LiBiGeS3 (P21/m) was studied in ML-r2SCAN+rVV10, where its density-of-states mass md* for holes equals 1.8 m_0.
Within ML-r2SCAN+rVV10, CsRbCdBr4 (P21/m) is found to have a density-of-states mass md* for holes of 3.5 m_0.
Within ML-r2SCAN+rVV10, barium tetrafluoroborate (C2/m) is found to have a density-of-states mass md* for holes of 15 m_0.
Cs4CeNpU4S12 (P-1) was studied in ML-r2SCAN+rVV10, where its density-of-states mass md* for holes equals 5 m_0.
Within ML-r2SCAN, Ag2Al2SiO6 (C2/m) is found to have a density-of-states mass md* for holes of 3.0 m_0.
Within ML-r2SCAN, zinc uranate (Pbcn) is found to have a density-of-states mass md* for holes of 3.8 m_0.
Within ML-r2SCAN, Hg4WSbO8 (Cmmm) is found to have a density-of-states mass md* for holes of 2.3 m_0.
Within ML-r2SCAN+rVV10, LiGa2SbTe2 (I-4m2) is found to have a density-of-states mass md* for holes of 1.0 m_0.
Within ML-r2SCAN+U, RbSbF4 (Pnma) is found to have a density-of-states mass md* for holes of 8 m_0.
Ca3GaRhO6 (R-3c) was studied in ML-r2SCAN, where its density-of-states mass md* for holes equals 6 m_0.
Within ML-r2SCAN+rVV10, Ba7SrCaSn21Te30 (Pm) is found to have a density-of-states mass md* for holes of 0.7 m_0.
Ba2HfSnO6 (P21/c) was studied in ML-r2SCAN, where its density-of-states mass md* for holes equals 7 m_0.
Ba3U2VO9 (P-3m1) was studied in ML-r2SCAN+U, where its density-of-states mass md* for holes equals 11 m_0.
Within ML-r2SCAN, ordered CuSn0.5Si0.5S2 (I-42m) is found to have a density-of-states mass md* for holes of 1.7 m_0.
KNa2TlF6 (R3) was studied in ML-r2SCAN, where its density-of-states mass md* for holes equals 37 m_0.
Within ML-r2SCAN+rVV10, SrMgSbCl (R-3m) is found to have a density-of-states mass md* for holes of 2.5 m_0.
Within ML-r2SCAN+rVV10, C8H12LiN6O4 (P-1) is found to have a density-of-states mass md* for holes of 11 m_0.
Ba4SiBr4 (C2/m) was studied in ML-r2SCAN+rVV10, where its density-of-states mass md* for holes equals 3.2 m_0.
C16H18I2N2OZn (P-1) was studied in ML-r2SCAN+rVV10, where its density-of-states mass md* for holes equals 7 m_0.
Within ML-r2SCAN+U+rVV10, Mg2AtCl3 (P-3m1) is found to have a density-of-states mass md* for holes of 4 m_0.
Within ML-r2SCAN, NaBi(IO3)3(OH) (P-1) is found to have a density-of-states mass md* for holes of 5 m_0.
Within ML-r2SCAN+rVV10, B12H10Cl2Br2O4Pd (P-1) is found to have a density-of-states mass md* for holes of 8 m_0.
cadmium selenide (P63/m) was studied in ML-r2SCAN+rVV10, where its density-of-states mass md* for holes equals 1.4 m_0.
Within ML-r2SCAN+U, ZrTi3Tc4O16 (I-4m2) is found to have a density-of-states mass md* for holes of 5 m_0.